# Surrogate-model predictions for possibly hypothetical materials

Within ML-r²SCAN+rVV10, triclinic MgSb6S8I4 in P-1, No. 2 (temperature: 300) is found to have an isotope-pure κ_ph at T = 300 K, averaged over directions (BTE, r2SCAN) of 0.83 W m⁻¹ K⁻¹.
monoclinic Rb2V4O11 in C2/m, No. 12 was studied in ML-r²SCAN+U+rVV10, where its ΔE_f equals -2.41 eV per atom.
Within ML-r2SCAN meta-GGA, Ba6Co5Ca in Cm is found to have a predicted band gap of 0.00 eV.
The point defect B_{i} in monoclinic B3AsO6 in C2, No. 5 was studied in ML-r²SCAN with HSE06 band edges (remark: further charges may be stable), where its charge-state transition level (+/0) referenced to the VBM equals 3.71 eV.